Machine-learning estimates, not calculations

We ran ML-r²SCAN+rVV10 on a LaRh(010) (Cmcm)/Al(111) (Fm3̄m) junction and found that its work of separation per unit area is 2.08 J/m2.
When a TiIr₃(100) (Pm3̄m)/Mg₂Si(110) (Fm3̄m) junction is calculated with ML-r²SCAN+rVV10 (remark: this method failed a lab check: work of separation), the work of separation per unit area is 3.84 J/m2.
We ran ML-r²SCAN+rVV10 on a Nb₂AlC(0001) (P6₃/mmc)/MgPd(100) (Pm3̄m) junction and found that its work of separation per unit area is 4.14 J/m2.
When Cmcm YGe3(010) on Fm-3m Ir2P(110) is calculated with ML-r²SCAN+rVV10, the work of separation per unit area is 3.52 J/m2.
When the interface between Y(0001) and IrSi(011) is calculated with ML-r²SCAN+rVV10 (remark: this method has passed no lab check, and failed one on pairs that react), the interface separation energy is 3.89 J/m2.
When Fm-3m Al(110) on I-42d CuInS2(101) is calculated with ML-r²SCAN+rVV10 (remark: this method failed a lab check: work of separation), the work of separation per unit area is 1.1 J/m2.
When a HfIr₃(100) (Pm3̄m)/TiH₂(101) (I4/mmm) junction is calculated with ML-r²SCAN+rVV10, the work of separation per unit area is 4.42 J/m2.
We ran ML-r²SCAN+rVV10 on a FeCo(110) (Pm3̄m)/TiO(201) (C2/m) junction and found that its work of separation per unit area is 3.35 J/m2.
When a NbAu₂(101̄1) (P6/mmm)/Pt(111) (Fm3̄m) junction is calculated with ML-r²SCAN+rVV10, the work of separation per unit area is 4.1 J/m2.
We ran ML-r²SCAN+rVV10 on a ScS(100) (Fm3̄m)/Nb₅Te₄(110) (I4/m) junction and found that its work of separation per unit area is 0.68 J/m2.
When Fm-3m CoSi2(111) on F-43m ZnS(110) is calculated with ML-r²SCAN+rVV10 (remark: this method failed a lab check: work of separation), the work of separation per unit area is 0.82 J/m2.
We ran ML-r²SCAN+rVV10 on a C(111) (Fd3̄m)/CsF(110) (Fm3̄m) junction and found that its work of separation per unit area is 0.31 J/m2.
We ran ML-r²SCAN+rVV10 on the interface between Rh(001) and B-ended ReB₂(0001) (remark: this method has passed no lab check, and failed one on pairs that react) and found that its interface separation energy is 4.6 J/m2.
When an In(110) (I4/mmm)/PtIn₂(110) (Fm3̄m) junction is calculated with ML-r²SCAN+rVV10, the work of separation per unit area is 1.47 J/m2.
When P4132 Nb3Al2C(100) on Fm-3m SrO(100) is calculated with ML-r²SCAN+rVV10 (remark: this method failed a lab check: work of separation), the work of separation per unit area is 1.58 J/m2.
We ran ML-r²SCAN+rVV10 on La(111) on CaF2(111) (fluorite structure) (remark: this method failed a lab check: a work of adhesion's change between two substrates) and found that its interface separation energy is 0.58 J/m2.
We ran ML-r²SCAN+rVV10 on Im-3m Li(100) on I4/mmm Sr3Ti2O7(001) (remark: this method failed a lab check: work of separation) and found that its work of separation per unit area is 1.04 J/m2.
We ran ML-r²SCAN+rVV10 on a V₂C(110) (Pbcn)/Nb₃Au(110) (Pm3̄n) junction and found that its work of separation per unit area is 5.5 J/m2.
When a HfMo₂(111) (Fd3̄m)/BaO(100) (Fm3̄m) junction is calculated with ML-r²SCAN+rVV10 (remark: this method failed a lab check: work of separation), the work of separation per unit area is 1.89 J/m2.
When the interface between CuPd(110) and VSi-ended V₃Si(001) is calculated with ML-r²SCAN+rVV10 (remark: this method has passed no lab check, and failed one on pairs that react), the interface separation energy is 4.25 J/m2.
We ran ML-r²SCAN+rVV10 on Pm-3m CsAu(110) on P63mc InN(11-20) and found that its work of separation per unit area is 0.71 J/m2.
When Pm-3m SrHg(100) on Pm-3m K3OI(100) is calculated with ML-r²SCAN+rVV10 (remark: this method failed a lab check: work of separation), the work of separation per unit area is 0.73 J/m2.
We ran ML-r²SCAN+rVV10 on Fm-3m CdO(100) on Pnma SrCO3(101) and found that its work of separation per unit area is 0.61 J/m2.
We ran ML-r²SCAN+rVV10 on a RbCaF₃(110) (Pm3̄m)/AlSb(110) (F4̄3m) junction and found that its work of separation per unit area is 1.15 J/m2.